Throughout this document, values are a machine-learned model's estimates of what the named functional would produce, not calculations or measurements. Some random noise has been added.

For the interface segregation energy (lowest-energy interface site minus semiconductor bulk site) for the zirconium nitride/germanium (001) heterointerface hosting the Bi-on-Ge substitution (remark: an idealized interface), the ML-predicted r2SCAN meta-GGA value is about -1.9 eV.
For the ruthenium aluminide (110)/lanthanum scandate (001) stack with F at 3.2 atoms per nm² between the layers (remark: not checked against measurements), the relaxed separation work expected from ML-predicted r2SCAN meta-GGA is 1.3 J/m².
Density functional theory with ML-predicted HSE06 hybrid DFT puts the association energy (neutral pair from neutral constituents, positive = bound) for a Co–Na defect pair (Co(i)–Na(Ti)) in tetragonal SrTiO3 (I4/mcm) at 4.2 eV.
The association energy for neutral defects (isolated defects minus complex) that ML-predicted HSE06 hybrid DFT assigns to B on Ge's site next to Mn on Si's site in zinc-blende SiGe (F-43m, an ordered alloy) is 0.56 eV.
Q: What is the ML-predicted HSE06 hybrid DFT pair binding energy (positive = bound) for neutral pair from neutral constituents for a pair made of a Sb dopant on a Ge site and a Ga dopant on a Si site in zinc blende Si0.5Ge0.5 (modeled as an ordered alloy)? A: 1.7 eV.
We report the ML-predicted HSE06 hybrid DFT pair binding energy (> 0 is attractive) for neutral defects for cadmium incorporated on the germanium sublattice paired with sulfur incorporated on the silicon sublattice in zinc-blende Si0.5Ge0.5 (ordered alloy) as about 2.65 eV.
The segregation energy (final minus initial energy as the dopant leaves the semiconductor interior for the best interface site) that ML-predicted r2SCAN meta-GGA assigns to B at a site normally held by Si at the interface that SiGe (001) forms with Sc₃Si₅ (remark: an idealized interface) is -1.42 eV.
ML-predicted r2SCAN meta-GGA puts the best-site segregation energy (interface minus semiconductor interior) for dinickel silicide on SiGe (110) with a single S atom replacing Si at the interface (remark: an idealized interface) at about -1.64 eV.
At the ML-predicted HSE06 hybrid DFT level, the sequential binding energy (energy with which the preformed neutral cluster holds one further neutral interstitial) for a single P3V defect in diamond-cubic Ge with one Ta atom in an interstitial position attached is 3.5 eV.
